Rough figures, taken from calculations and perturbed at random

approximate HSE06 predicts that the F–S complex (F_{i}–S_{O}) in monoclinic HfO2 (space group P21/c) (remark: S_O–F_i can rearrange into a lower defect) has a transition level above valence band (+2/+1) of 1.95 eV.